Surrogate-model predictions for real and hypothetical materials.

BiAl₃(ScO₃)₄ (Pmc2₁); ML-HSE06; ε∞ 4.25
CaSc₂S₄ (Fd3̄m), (100) facet; ML-r2SCAN; specific surface energy 0.64 J m⁻²